Estimated by a model fitted to DFT

According to ML-predicted HSE06, the Fe_Mo substitutional defect and a single C atom replacing S on neighbouring sites in 2H-MoS2 [P63/mmc] has a fixed-charge binding energy for C_S(-1) + Fe_Mo(0) → C_S–Fe_Mo(-1) of 0.04 eV.
According to estimated HSE06, the 1NN complex of an extra Be atom between lattice sites with one Be atom in an interstitial position in alpha-quartz SiO2 [P3221] has a fixed-charge binding energy for Be_i(0) + Be_i(0) → Be_i–Be_i(0) of 0.59 eV.
According to ML-predicted HSE06, a complex of a Cu_i interstitial and a Ni atom at an interstitial site in h-BN (remark: shallow levels aren't counted) has a transition level above valence band (+1/0) of 3.41 eV.
According to ML-HSE06, the N_O-C_i complex in hexagonal La2O3 has a fixed-charge binding energy for N_O(-1) + C_i(+4) → N_O–C_i(+3) of 2.33 eV.
At the ML-estimated HSE06 level, a Cu_i interstitial beside a vacant C site in diamond shows a reaction energy gain for v_C(-1) + Cu_i(-1) → v_C–Cu_i(-2) of 6.72 eV.
At the ML-predicted r2SCAN level, Al_In–V_In pair, q = -3 in InP (zinc-blende) shows a kinetic barrier to long-range diffusion of 2.26 eV.
At the ML-HSE06 level, the 1NN complex of one Li atom in an interstitial position with Re at a site normally held by Sn in rutile SnO2 [P42/mnm] shows a binding energy associated with Re_Sn(+2) + Li_i(+1) → Re_Sn–Li_i(+3) of -0.66 eV.
According to ML-HSE06, the 1NN complex of an extra Zn atom between lattice sites with one Li atom in an interstitial position in wurtzite ZnO has a fixed-charge binding energy (q = +1) of -0.32 eV.